monoclinic Y2CoCrO6 (P21/c) | ML-hybrid DFT (HSE06) | estimated Eg 3.23 eV
KY2CuSe4 (Cmcm) | ML-G0W0 with spin-orbit coupling | estimated Eg 1.86 eV
Cs6GaBi3 (Pmc21) | ML-hybrid DFT (HSE06) | estimated Eg 0.67 eV
Y7Sc4InN12 (Cm) | ML-HSEsol | estimated Eg 1.46 eV
monoclinic Ag2Hg2GeO5 (P21) | ML-hybrid DFT (HSE06) | estimated Eg 1.22 eV
Bi2CdGeO6 (R3) | ML-hybrid DFT (HSE06) | estimated Eg 4.01 eV
La10YGe2BiTe25 (C2/m) | ML-hybrid DFT (HSE06) | estimated Eg 0.37 eV
monoclinic Na4U4Br3F21 (Pm) | ML-hybrid DFT (HSE06) | estimated Eg 2.05 eV
monoclinic Bi5Sb2O10Cl (C2/m) | ML-hybrid DFT (HSE06) | estimated Eg 2.75 eV
triclinic As16S17 (P1) | ML-hybrid DFT (HSE06) | estimated Eg 2.53 eV
hexagonal Rb2Mg6(CO3)7 (P-62c) | ML-hybrid DFT (HSE06) | estimated Eg 6.52 eV
LaNiScS3 (P21/m) | ML-hybrid DFT (HSE06) | estimated Eg 0.25 eV
Y5ScS4 (I4/m) | ML-hybrid DFT (HSE06) | estimated Eg 0.00 eV
tetragonal Mg5Fe3Te8 (P-4) | ML-hybrid DFT (HSE06) | estimated Eg 2.25 eV
triclinic Ba3Bi2O6 (P-1) | ML-hybrid DFT (HSE06) | estimated Eg 3.84 eV
trigonal Ba3PuNb2O9 (P-3m1) | ML-hybrid DFT (HSE06) | estimated Eg 0.00 eV
orthorhombic B2Nb3O8 (Cmc21) | ML-hybrid DFT (HSE06) | estimated Eg 0.97 eV
YCdNiBi2 (R3m) | ML-HSE06+D3 | estimated Eg 0.00 eV
tetragonal CaEr3Co7Si7 (P4/nmm) | ML-hybrid DFT (HSE06) (remark: 4f levels left out) | estimated Eg 0.00 eV
Cd2Cr3AsS8 (R-3m) | ML-hybrid DFT (HSE06) | estimated Eg 0.70 eV
orthorhombic LiAlTeSe (Pna21) | ML-hybrid DFT (HSE06) | estimated Eg 3.62 eV
CuCo2Se3 (P213) | ML-DD-RSH-CAM with r2SCAN's spin-orbit coupling | estimated Eg 1.01 eV
trigonal Mn2PbCl6 (P-31m) | ML-hybrid DFT (HSE06) | estimated Eg 4.62 eV
tetragonal Ag2UMoO6 (I4/mmm) | ML-hybrid DFT (HSE06) | estimated Eg 1.25 eV